At the ML-r2SCAN meta-GGA level, boron selenide (B2Se3) (P61) shows an electronic permittivity by r2SCAN of 7.02.